Surrogate-model predictions

ML-r²SCAN+rVV10 gives TiAl(101) deposited on Y-terminated aluminium diboride-type YB2(11−21) (remark: this method has passed no lab check, and failed one on pairs that react) a work of separation of 1.92 J/m². ML-r²SCAN+rVV10 predicts that LaCuOS(001) on top of CaZn2As2(10-11) has a work of separation of 1.41 J/m². ML-r²SCAN+rVV10 predicts that P-6m2 WC(10-10) on I4/m Ti5Te4(110) has a work of separation of 1.78 J/m². ML-r²SCAN+rVV10 gives Pd(110) on top of RbLaO2(10-14) (remark: this method failed a lab check: work of separation) a work of separation of 1.44 J/m². ML-r²SCAN+rVV10 gives Pm-3m TiTc(100) on P42/mnm MgTa2O6(100) (remark: this method failed a lab check: work of separation) a work of separation of 1.92 J/m². ML-r²SCAN+rVV10 gives Ru4Si3(010) on top of YZn(110) a work of separation of 3.3 J/m². ML-r²SCAN+rVV10 gives ZrW2(111) on top of LaCrO3(110) (remark: this method failed a lab check: work of separation) a work of separation of 2.88 J/m². ML-r²SCAN+rVV10 predicts that NbB(010) on top of Gd2BiO2(103) has a work of separation of 2.61 J/m².